Surrogate-model predictions (not calculations)

Calculations on the Pd(001)/BaO-terminated BaTiO3(001) interface with ML-r2SCAN+rVV10 with HSE06 band edges yield an n-SBH of 1.8 eV. With ML-r2SCAN+rVV10 with HSE06 band edges, we obtain for the Pd(001)/Hf-terminated SrHfO3(010) interface an n-SBH of 3.2 eV. With ML-r2SCAN+rVV10 with HSE06 band edges, we obtain for Al(111) on GeO2(100) (rutile structure) an n-SBH of -0.1 eV. Calculations on the Cu(111)/CdF2(110) interface with ML-r2SCAN+rVV10 with HSE06 band edges yield an n-SBH of 0.9 eV. With ML-r2SCAN+rVV10 with HSE06 band edges, we obtain for the Pt(111)/NaTaO3(120) interface an n-SBH of 1.1 eV. With ML-r2SCAN+rVV10 with HSE06 band edges, we obtain for the NiAl(110)/BeO(11−20) interface an n-SBH of 5.0 eV. Calculations on Cu(111) on SrO(110) (rock salt structure) with ML-r2SCAN+rVV10 with HSE06 band edges yield an n-SBH of 1.9 eV. With ML-r2SCAN+rVV10 with HSE06 band edges, we obtain for the Co(0001)/MgCO3(10−14) interface an n-SBH of 2.7 eV. Calculations on the TiAl(101)/LaPO4(010) interface with ML-r2SCAN+rVV10 with HSE06 band edges yield an n-SBH of 2.8 eV. With ML-r2SCAN+rVV10 with HSE06 band edges, we obtain for the Ni(001)/LaOBr(001) interface an n-SBH of 1.4 eV. With ML-r2SCAN+rVV10 with HSE06 band edges, we obtain for AgMg(110) on ZnWO4(010) (wolframite structure) an n-SBH of 0.4 eV. With ML-r2SCAN+rVV10 with HSE06 band edges, we obtain for the Au(001)/SrF2(110) interface an n-SBH of 5.0 eV. Calculations on the Pt(001)/BaO(001) interface with ML-r2SCAN+rVV10 with HSE06 band edges yield an n-SBH of 1.6 eV. With ML-r2SCAN+rVV10 with HSE06 band edges, we obtain for the Rh(111)/LaScO3(100) interface an n-SBH of 2.8 eV. With ML-r2SCAN+rVV10 with HSE06 band edges, we obtain for V(110) on SiO2(001) (α-cristobalite structure) an n-SBH of 2.9 eV. Calculations on CoAl(110) on AlF3(10−10) (rhombohedral trifluoride structure) with ML-r2SCAN+rVV10 with HSE06 band edges yield an n-SBH of 2.8 eV. With ML-r2SCAN+rVV10 with HSE06 band edges, we obtain for TiN(001) on MgWO4(010) (wolframite structure) an n-SBH of 0.3 eV. With ML-r2SCAN+rVV10 with HSE06 band edges, we obtain for the TiN(001)/BaWO4(101) interface an n-SBH of 1.1 eV. With ML-r2SCAN+rVV10 with HSE06 band edges, we obtain for the Ag(111)/Al2SiO5(001) interface an n-SBH of 3.6 eV. Calculations on TiAl(101) on C(110) (diamond structure) with ML-r2SCAN+rVV10 with HSE06 band edges yield an n-SBH of 4.2 eV. With ML-r2SCAN+rVV10 with HSE06 band edges, we obtain for Sb(0001) on Sr-ended SrHfO3(010) (orthorhombic perovskite structure) an n-SBH of 3.8 eV. Calculations on Fe(110) on ZnF2(100) (rutile structure) with ML-r2SCAN+rVV10 with HSE06 band edges yield an n-SBH of 1.8 eV. Calculations on the Mg(0001)/Pb-terminated PbTiO3(100) interface with ML-r2SCAN+rVV10 with HSE06 band edges yield an n-SBH of 0.8 eV. With ML-r2SCAN+rVV10 with HSE06 band edges, we obtain for the Zr(0001)/polar orthorhombic hafnia-type ZrO2(210) interface an n-SBH of 1.1 eV.